A B atom occupying a Si lattice site in tetragonal NaInSi2P4 (space group No. 82) was studied in an ML model of the study of a defect (r²SCAN, against HSE06's band edges) (remark: further charges may be stable), where its defect formation energy (DFE) with EF at the center of the band gap, under defect-favoring growth conditions equals 1.44 eV.

Within an ML model of the study of a defect (r²SCAN, against HSE06's band edges), a H interstitial in tetragonal SrMgO2 (space group No. 109) (remark: further charges may be stable) is found to have a defect formation energy (DFE) with EF at the center of the band gap, under defect-favoring growth conditions of 0.82 eV.

Within ML-r²SCAN with HSE06 band edges, a Sn atom occupying a N lattice site in hexagonal Al5C3N (space group No. 186) (in the growth that favours it most) (remark: further charges may be stable) is found to have an E_form (EF at midgap) of 4.81 eV.

Within ML-r²SCAN with HSE06 band edges, an Al antisite on the As site in rhombohedral Ca5AlIn2AsP10 (space group No. 166) (in the growth that favours it most) (remark: further charges may be stable) is found to have an E_form (EF at midgap) of 1.25 eV.

Within ML-r²SCAN with HSE06 band edges, Te on S's site in CuAlS2 (space group P-4m2) (in the growth that favours it most) (remark: further charges may be stable) is found to have an E_form (EF at midgap) of 0.48 eV.

Within ML-r²SCAN with HSE06 band edges, a Pr atom occupying an Y lattice site in orthorhombic yttrium tungstate (space group No. 60) (in the growth that favours it most) (remark: further charges may be stable) is found to have an E_form (EF at midgap) of 0.48 eV.

Within ML-r²SCAN with HSE06 band edges, a W atom occupying a Ta lattice site in trirutile-type magnesium ditantalate (in the growth that favours it most) (remark: further charges may be stable) is found to have an E_form (EF at midgap) of -0.21 eV.

Interstitial As in ZnGeAs2 (space group I-42d) (in the growth that favours it most) was studied in ML-r²SCAN with HSE06 band edges (remark: further charges may be stable), where its E_form (EF at midgap) equals 3.22 eV.

A Sc vacancy in monoclinic Sc6MoO12 (space group No. 8) (in the growth that favours it most) was studied in ML-r²SCAN with HSE06 band edges (remark: further charges may be stable), where its E_form (EF at midgap) equals 3.42 eV.

A Fe atom occupying an Er lattice site in hexagonal ErHS (space group No. 187) (in the growth that favours it most) was studied in ML-r²SCAN+rVV10 with HSE06 band edges (remark: further charges may be stable), where its E_form (EF at midgap) equals 2.73 eV.

Within an ML model of the study of a defect (r²SCAN+rVV10, against HSE06's band edges, with one trapped carrier's self-interaction removed), a Sn atom occupying a Ra lattice site in monoclinic Ra4ZnBe3S8 (space group No. 7) (remark: further charges may be stable) is found to have a defect formation energy (DFE) with EF at the center of the band gap, under defect-favoring growth conditions of 0.66 eV.

A H interstitial in hexagonal SrSn3O4 (space group No. 190) was studied in an ML model of the study of a defect (r²SCAN, against HSE06's band edges) (remark: further charges may be stable), where its defect formation energy (DFE) with EF at the center of the band gap, under defect-favoring growth conditions equals 1.41 eV.